Estimated by a model fitted to DFT

- Ta₆S(101̄)/Ca₂Nb₂O₇(110): surrogate r2SCAN+rVV10 (remark: this method failed a lab check: work of separation) work of separation 1.4 J/m²
- Pm(0001)/BaBr₂(001): surrogate r2SCAN+rVV10 (remark: this method failed a lab check: work of separation) work of separation 0.9 J/m²
- Ag₂F(101̄0)/Ge₃N₄(101̄0): surrogate r2SCAN+rVV10 (remark: this method failed a lab check: work of separation) work of separation 1.8 J/m²
- NbSi₂(0001) covered by Os(0001): surrogate r2SCAN+rVV10 (remark: this method has passed no lab check, and failed one on pairs that react) work of separation 4.7 J/m²